Estimates for ideal, clean interfaces

Crystal  Theory  Remark  W_sep [J m⁻²]
hexagonal NdGa₂ (0001) grown on monoclinic indium germanate (010)  estimated r2SCAN+rVV10  this method failed a lab check: work of separation  3.06
orthorhombic Ba₂PdF₆ (100) grown on cubic germanium telluride (100)  estimated r2SCAN+rVV10  -  0.58
hexagonal magnesium telluride (112̄0) grown on pyrochlore lanthanum stannate (100)  estimated r2SCAN+rVV10  -  1.11
cubic titanium nitride (100) grown on tetragonal copper aluminum disulfide (110)  estimated r2SCAN+rVV10  this method failed a lab check: work of separation  0.76
orthorhombic Pd₃B (001) grown on cubic scandium dodecaboride (110)  estimated r2SCAN+rVV10  -  3.73
rock-salt neodymium antimonide (100) grown on cubic TiRu (111)  estimated r2SCAN+rVV10  -  2.61
I4/mcm TiSb2(112) on P4/nmm ZrS(001)  estimated r2SCAN+rVV10  -  0.59
hexagonal tungsten carbide (101̄0) grown on rhombohedral cesium germanium iodide (112̄0)  estimated r2SCAN+rVV10  this method failed a lab check: work of separation  0.43
F-43m YNiSb(110) on F-43m TbNiSb(110)  estimated r2SCAN+rVV10  -  2.84
P-3m1 Co2AlSi2(11-20) on F-43m BAs(110)  estimated r2SCAN+rVV10  this method failed a lab check: work of separation  2.14
cubic TmAu (110) grown on α-Ti₂Se (100)  estimated r2SCAN+rVV10  -  2.65
I4/m Ti5Te4(110) on P63/mmc TlInS2(10-10)  estimated r2SCAN+rVV10  this method failed a lab check: work of separation  0.59
WC-type molybdenum phosphide (101̄0) grown on hexagonal lanthanum bromide (112̄0)  estimated r2SCAN+rVV10  this method failed a lab check: work of separation  0.35
tetragonal CoPt (001) grown on orthorhombic Ti₆Ge₅ (010)  estimated r2SCAN+rVV10  -  4.56
fcc gold (100) grown on tetragonal Cs₂HgO₂ (001)  estimated r2SCAN+rVV10  this method failed a lab check: work of separation  0.43
cubic ZrMo₂ (110) grown on cubic potassium bromide (110)  estimated r2SCAN+rVV10  this method failed a lab check: work of separation  0.75